tetragonal CeP2Ru2 in I4/mmm by ML-r²SCAN -> plasma frequency 2.95 eV
orthorhombic Ir3Mn2Rh3 in Pmmm by ML-r²SCAN -> plasma frequency 4.62 eV
triclinic Co2RuSi4Tc in P-1 by ML-r²SCAN -> plasma frequency 3.02 eV
tetragonal Ga2Mg3Zr in P4/mmm by ML-r²SCAN -> plasma frequency 5.02 eV
BaLaGePd3Rh3 in P-1 by ML-r2SCAN+rVV10 -> plasma frequency 2.73 eV
Y2Pd3 in Cmce by ML-r²SCAN -> plasma frequency 3.21 eV
ErCr2As2 in I4/mmm by ML-r²SCAN -> plasma frequency 3.02 eV
rhombohedral Au4Ga9Ho15NaSr2 in R-3m by ML-r²SCAN -> plasma frequency 1.79 eV
tetragonal CoNi3Y2 in P4/mmm by ML-r²SCAN -> plasma frequency 3.37 eV
monoclinic CaLa8Zn2 in C2/m by ML-r²SCAN -> plasma frequency 2.21 eV
monoclinic Ca4InSn in C2/c by ML-r²SCAN -> plasma frequency 2.19 eV
monoclinic Ag2Sr2Zn in C2/m by ML-r²SCAN -> plasma frequency 3.38 eV
orthorhombic Al11Mg17Pb in Pccn by ML-r²SCAN -> plasma frequency 3.83 eV
NiRu2Ir9 in P4/mmm by ML-r²SCAN -> plasma frequency 6.01 eV
orthorhombic Ag5AuGa6 in Immm by ML-r²SCAN -> plasma frequency 7.40 eV
orthorhombic CuSSi in Pnma by ML-r²SCAN -> plasma frequency 2.34 eV
hexagonal AgAsSc in P63/mmc by ML-r²SCAN -> plasma frequency 2.22 eV
monoclinic Na6OPt2 in P21/c by ML-r²SCAN -> plasma frequency 2.13 eV
orthorhombic AlFe2Mn in Immm by ML-r²SCAN -> plasma frequency 3.72 eV
hexagonal Mg3Pd in P63/mmc by ML-r²SCAN -> plasma frequency 6.41 eV
monoclinic Ag12Fe4Pd15Pt8 in C2/m by ML-r²SCAN -> plasma frequency 4.10 eV
hexagonal CaGa4In in P6/mmm by ML-r²SCAN -> plasma frequency 6.66 eV
Ti5FeIr6 in Immm by ML-r²SCAN -> plasma frequency 3.33 eV
Mn2GaSnP in P21/m by ML-r2SCAN+rVV10 -> plasma frequency 2.75 eV
hexagonal CsRb2 in P63/mmc by ML-r²SCAN -> plasma frequency 2.54 eV
hexagonal AuHf2Mg2ScZn12 in P63/mmc by ML-r²SCAN -> plasma frequency 3.49 eV
V4Cr2Fe2Ir5Ru3 in Pmma by ML-r²SCAN -> plasma frequency 3.14 eV
hexagonal Au4Mg5 in P63/mcm by ML-r²SCAN -> plasma frequency 5.58 eV
Zr3BiN in Pm-3m by ML-r²SCAN -> plasma frequency 4.90 eV
orthorhombic Al5Ni6Y in Cmmm by ML-r²SCAN -> plasma frequency 5.04 eV
Ga5TaRh6 in C2/m by ML-r²SCAN -> plasma frequency 3.67 eV
tetragonal CuGaSc2 in P4/mmm by ML-r²SCAN -> plasma frequency 4.00 eV